Estimated by a model fitted to DFT

formula  method  remark  work of separation [J m-2]
film of rhombohedral BaTiF6(10-10) on B1 LuN(100)  ML-r²SCAN+rVV10  -  0.8
R-3 Mo3Te4(10-11) on R-3m HgIn(01-12)  ML-r²SCAN+rVV10  -  0.88
Pt3Sn(111)/TaN-terminated Ta2N(10−11)  ML-r²SCAN+rVV10  this method has passed no lab check, and failed one on pairs that react  3.1
film of hexagonal CdS(11-20) on cubic KCl(100)  ML-r²SCAN+rVV10  -  0.24
film of orthorhombic Ir2Si(010) on cubic CeO2(110)  ML-r²SCAN+rVV10  this method failed a lab check: work of separation  1.75
film of ε-Ni3N(0001) on body-centered cubic W(110)  ML-r²SCAN+rVV10  -  5.67
P63/mmc Be(0001) on R-3m KLaTe2(0001)  ML-r²SCAN+rVV10  this method failed a lab check: work of separation  0.36
Ir(111)/C-terminated Ti3AlC(111)  ML-r²SCAN+rVV10  this method has passed no lab check, and failed one on pairs that react  5.13
Hf(0001)/Ni2Si(210)  ML-r²SCAN+rVV10  this method has passed no lab check, and failed one on pairs that react  4.38
film of monoclinic Cu6Sn5(001) on cubic Laves phase LuIr2(110)  ML-r²SCAN+rVV10  -  3.59
film of face-centered cubic Pd(111) on orthorhombic NiGe(001)  ML-r²SCAN+rVV10  -  3.46
film of L12 NbRh3(100) on hexagonal VB2(10-11)  ML-r²SCAN+rVV10  -  4.48
film of rhombohedral BiFeO3(11-20) on B2 TlCl(110)  ML-r²SCAN+rVV10  -  0.75
film of cubic Nb3Sn(100) on cubic BaS(100)  ML-r²SCAN+rVV10  this method failed a lab check: work of separation  1.05
Rh(001)/N-terminated tungsten carbide-structured TaN(10−12)  ML-r²SCAN+rVV10  this method has passed no lab check, and failed one on pairs that react  3.04
P6/mmm LaGa2(0001) on Fm-3m PbF2(111)  ML-r²SCAN+rVV10  this method failed a lab check: work of separation  1.98